KErS2(10-14)/Hf5Te4(110)
functional: ML-r²SCAN+rVV10
remark: this method failed a lab check
work of separation: 0.71 J/m²

PdSb2(111)/RbLuSe2(0001)
functional: ML-r²SCAN+rVV10
remark: this method failed a lab check
work of separation: 0.41 J/m²

Cu2SnTe3(101)/Er(0001)
functional: ML-r²SCAN+rVV10
remark: this method failed a lab check
work of separation: 2.57 J/m²

tetragonal BaTiO3(100)/CuInS2(101)
functional: ML-r²SCAN+rVV10
remark: this method failed a lab check
work of separation: 0.73 J/m²

YP(100)/CaNb2O6(110)
functional: ML-r²SCAN+rVV10
remark: this method failed a lab check
work of separation: 0.90 J/m²

FeSe2(101)/Cu2ZnGeSe4(001)
functional: ML-r²SCAN+rVV10
remark: this method failed a lab check
work of separation: 0.63 J/m²

hexagonal MoTe2(0001)/rhombohedral BaTiO3(11-20)
functional: ML-r²SCAN+rVV10
remark: this method failed a lab check
work of separation: 0.33 J/m²

TiSi2(010) [Fddd]/BiOI(001)
functional: ML-r²SCAN+rVV10
remark: this method failed a lab check
work of separation: 0.38 J/m²

VB2(10-11)/Ba3TiS5(001)
functional: ML-r²SCAN+rVV10
remark: this method failed a lab check
work of separation: 0.87 J/m²

Ta(110)/SrTiO3(110), fit 2
functional: ML-r²SCAN+rVV10
remark: this method failed a lab check
work of separation: 2.37 J/m²

ScAlCO(01-12)/hexagonal CdSe(10-10)
functional: ML-r²SCAN+rVV10
remark: this method failed a lab check
work of separation: 0.76 J/m²

ZrB12(100)/Cu(111)
functional: ML-r²SCAN+rVV10
remark: this method failed a lab check
work of separation: 3.14 J/m²

B6P(10-11)/PbZrO3(001)
functional: ML-r²SCAN+rVV10
remark: this method failed a lab check
work of separation: 1.80 J/m²

Cmcm YSi(010) on R-3m RbDyS2(0001)
functional: ML-r²SCAN+rVV10
remark: this method failed a lab check
work of separation: 0.23 J/m²

BaMoO4(101)/Rb2CaH4(001)
functional: ML-r²SCAN+rVV10
remark: this method failed a lab check
work of separation: 0.50 J/m²

Cu3Ge(100)/4H SiC(10-10)
functional: ML-r²SCAN+rVV10
remark: this method failed a lab check
work of separation: 2.58 J/m²